Approximate values from a learned model for possibly hypothetical materials:

Q: What does ML-r2SCAN+rVV10 with HSE06 band edges give for tin selenide (100) (Pnma) on top of lanthanum nitride (100)?
A: The valence band lineup (film measured from the substrate) is 0.22 eV.